Machine-learning estimates, not calculations

crystal  symmetry  case  theory  remark  result
β-gallium oxide  -  N(O)-Al(Ga) associate  surrogate HSE  shallow levels aren't counted  (3+/2+) level relative to the valence band maximum 0.88 eV
monoclinic zirconia  No. 14  Te(O)-Sn(Zr) associate  ML-predicted HSE  -  E_bind (Sn(Zr)^{×} + Te(O)^{••} ⇌ (Sn(Zr)–Te(O))^{••}, positive = bound) 0.64 eV
θ-alumina  -  Zn(Al)-B(Al) associate  ML-estimated HSE  shallow levels aren't counted  (2+/+) level relative to the valence band maximum 0 eV
magnesium oxide (MgO)  -  Sc(Mg)-S(O) associate  ML-predicted HSE  -  E_bind (S(O)^{••} + Sc(Mg)^{•} ⇌ (S(O)–Sc(Mg))^{•••}, positive = bound) -0.88 eV
HZO (HfZrO4)  No. 7  W(Hf)-Sc(Zr) associate, ordered alloy phase  ML-HSE  -  E_bind (E_F = E_v + E_g/2, positive = bound) 0.48 eV
bixbyite indium oxide  No. 206  S(O)-N(O) associate  ML-HSE  shallow levels aren't counted  (+/-) level relative to the valence band maximum 2.43 eV
h-BN  P63/mmc  Ba on B's site next to Ti on B's site  surrogate HSE  -  E_bind (p-type limit, E_F = E_v, positive = bound) 0.62 eV
Ir  Fm-3m  I migration by the vacancy mechanism, fcc, on Ir's site, paired with a vacancy of Ir  ML-r²SCAN  -  migration barrier 2.2 eV